Surrogate-model predictions

| formula | theory | work of separation (WoS) [J/m²] |
|---|---|---|
| SrCaGe(001)/AgGaS₂(110) interface | surrogate r²SCAN+rVV10 | 1.2 |
| FeNi(100)/Tc(0001) interface | surrogate r²SCAN+rVV10 | 4.52 |